Compound, Space group, Case, Functional, Remark, Result
SiGe(001) contacted by PtGe, -, -, ML-r²SCAN, -, interface energy 0.55 J/m^2
amorphous Si92Hf4Li4 oxide, -, -, ML-r²SCAN+rVV10, a learned potential made the glass, ρ 2.44 g/cm³
C10H14O5, P-1, "C and H on each other's sites, charge: 0", ML-r²SCAN, -, energy cost of swapping two nearby atoms 1.02 eV
Pb2Sb2S5 bilayer, -, -, ML-r²SCAN+rVV10, this method failed a lab check, work of adhesion (Wad) 0.297 J/m^2
MoSi2-type OsAl2(001)/λ-LaBO3(101) junction, -, -, ML-r²SCAN+rVV10, this method failed a lab check, ideal work of separation (W_sep) 1.16 J/m^2
MgGe2Al, Fm-3m, (110) surface, an ML model of the study of adsorption in HSE06+D4 (starting from r²SCAN's structures), -, adsorption energy of hydrogen from HSE06 with the D4 dispersion correction -0.20 eV
MgY5, I-4m2, -, ML-r²SCAN, -, rigidity modulus 23.8 GPa
CdZn3Se4, P-43m, interstitial Zn, ML-r²SCAN with HSE06 band edges, further charges may be stable, (0/1+) donor level above the valence band 2.04 eV